Surrogate-model predictions

Formula, Method, Remark, Result
Imm2 Cu2GeTe3(010) on P63/mmc TaS2(0001), ML-estimated r2SCAN+rVV10, -, work of separation (WoS) 0.37 J m-2
Na(110) on BeO(11−20) (wurtzite structure), ML-estimated r2SCAN+rVV10, this method failed a lab check: a work of adhesion's change between two substrates, interfacial cleavage energy 0.35 J m-2
Ti₅Si₄ (101) [P4₁2₁2]/InGaSb₂ (100) [P4̄m2] [zincblende (110)] stack, ML-estimated r2SCAN+rVV10, this method failed a lab check: work of separation, work of separation (WoS) 1.96 J m-2
P-6m2 InSe(0001) on Pnma BaCu2Se2(101), ML-estimated r2SCAN+rVV10, -, work of separation (WoS) 0.25 J m-2
TiAl(101) on Pt-ended PtCoO2(0001) (delafossite structure), ML-estimated r2SCAN+rVV10, "this method has passed no lab check, and failed one on pairs that react", interfacial cleavage energy 6.53 J m-2
Ti₃Se₄ (112̄0) [P6₃/m]/NbAs (001) [I4₁md] stack, ML-estimated r2SCAN+rVV10, -, work of separation (WoS) 2.26 J m-2
NdS (100) [Fm3̄m]/Zr₅Ge₃ (101̄0) [P6₃/mcm] stack, ML-estimated r2SCAN+rVV10, -, work of separation (WoS) 2.03 J m-2
Sn (100) [I4₁/amd]/Cr₂AlC (101̄0) [P6₃/mmc] stack, ML-estimated r2SCAN+rVV10, -, work of separation (WoS) 1.28 J m-2
TaTe₂ (201̄) [C2/m]/NbAu₂ (112̄0) [P6/mmm] stack, ML-estimated r2SCAN+rVV10, -, work of separation (WoS) 1.4 J m-2
Ti₂O (101̄0) [P3̄m1]/MgPd (110) [Pm3̄m] stack, ML-estimated r2SCAN+rVV10, -, work of separation (WoS) 3.14 J m-2
Lu (101̄0) [P6₃/mmc]/ZrAl₃ (001) [I4/mmm] stack, ML-estimated r2SCAN+rVV10, -, work of separation (WoS) 2.98 J m-2
CuAu (101)/rock salt-structured TiN (110) stack, ML-estimated r2SCAN+rVV10, "this method has passed no lab check, and failed one on pairs that react", interfacial cleavage energy 2.59 J m-2
CoSi (111) [P2₁3]/BaCO₃ (001) [Pnma] stack, ML-estimated r2SCAN+rVV10, this method failed a lab check: work of separation, work of separation (WoS) 0.58 J m-2
TaSe₃ (102̄) [P2₁/m]/MgPd (100) [Pm3̄m] stack, ML-estimated r2SCAN+rVV10, -, work of separation (WoS) 1.62 J m-2
Sc (0001)/Sn-terminated 211 MAX-structured Zr₂SnC (0001) stack, ML-estimated r2SCAN+rVV10, "this method has passed no lab check, and failed one on pairs that react", interfacial cleavage energy 3.35 J m-2
MoN (112̄0) [P6₃mc]/Sr₂Ru₃O₁₀ (100) [C2/m] stack, ML-estimated r2SCAN+rVV10, -, work of separation (WoS) 2.68 J m-2
KNO₃ (112̄0) [R3m]/Na₂Se (111) [Fm3̄m] stack, ML-estimated r2SCAN+rVV10, -, work of separation (WoS) 0.33 J m-2
Fm-3m La(100) on C2/m Ni3Sn4(001), ML-estimated r2SCAN+rVV10, -, work of separation (WoS) 2.45 J m-2
GaSb (111)B [F4̄3m]/RbLaS₂ (0001) [R3̄m] stack, ML-estimated r2SCAN+rVV10, -, work of separation (WoS) 0.47 J m-2
VB (010) [Cmcm]/YGa₂ (101̄1) [P6/mmm] stack, ML-estimated r2SCAN+rVV10, -, work of separation (WoS) 3.18 J m-2
La(111) on ZrSi(111) (FeB structure), ML-estimated r2SCAN+rVV10, "this method has passed no lab check, and failed one on pairs that react", interfacial cleavage energy 2.35 J m-2
Bi₂O₂Te (103) [I4/mmm]/KH (110) [Fm3̄m] stack, ML-estimated r2SCAN+rVV10, -, work of separation (WoS) 0.64 J m-2
ZnCl₂ (100) [Pna2₁]/CaCrO₄ (100) [I4₁/amd] stack, ML-estimated r2SCAN+rVV10, -, work of separation (WoS) 0.76 J m-2
BaSb₂O₆ (101̄1) [P3̄1m]/AlN (101̄0) [P6₃mc] stack, ML-estimated r2SCAN+rVV10, -, work of separation (WoS) 2.45 J m-2
CdTe (110) [F4̄3m]/Ba₂ZnAs₂ (010) [Ibam] stack, ML-estimated r2SCAN+rVV10, -, work of separation (WoS) 0.49 J m-2
Ni (100) [Fm3̄m]/Sr₃SiO (010) [Pnma] stack, ML-estimated r2SCAN+rVV10, this method failed a lab check: work of separation, work of separation (WoS) 1.53 J m-2
TiAl₃ (112) [I4/mmm]/Fe (110) [Im3̄m] stack, ML-estimated r2SCAN+rVV10, -, work of separation (WoS) 4.11 J m-2
Pt(111) on AlPO4(10−12) (berlinite structure), ML-estimated r2SCAN+rVV10, this method failed a lab check: a work of adhesion's change between two substrates, interfacial cleavage energy 0.72 J m-2
Cmc21 BaZnF4(010) on Pnma PbBi2S4(001), ML-estimated r2SCAN+rVV10, -, work of separation (WoS) 0.31 J m-2
TaB₂ (101̄1) [P6/mmm]/InN (112̄0) [P6₃mc] stack, ML-estimated r2SCAN+rVV10, this method failed a lab check: work of separation, work of separation (WoS) 1.78 J m-2
Cs (100) [Im3̄m]/LiAlSi (100) [F4̄3m] stack, ML-estimated r2SCAN+rVV10, this method failed a lab check: work of separation, work of separation (WoS) 1.09 J m-2
Co₂MnGa (111) [Fm3̄m]/CuSe₂ (001) [Pnnm] stack, ML-estimated r2SCAN+rVV10, -, work of separation (WoS) 2.78 J m-2